- BaGe(AsO4)2 [C2/m], at 300 K: ML-r²SCAN+U upper cut-off frequency enclosing 50% of the integrated spectral thermal conductivity κ(ω) 86.8 cm-1
- La6Ir5Ge [P2/m]: ML-DFT-r2SCAN opaque-surface solar absorptance α$_{sol}$ 42.5 %
- perovskite Ti$_3$AlN (110)/cubic CdS (110) interface: ML-r²SCAN+rVV10 smallest cross-interface atomic separation 2.39 angstrom
- Er$_6$PdP$_2$S$_3$ [C2/m, #12]: ML-DFT-r2SCAN C12 47 GPa